# Values estimated by a neural network for materials that may not exist

According to ML-DFT (r2SCAN), crystalline MoAlN2 on amorphous ZrO2 (remark: a learned potential made the glass) has an unrelaxed interfacial separation energy per unit area of 2.81 J m⁻².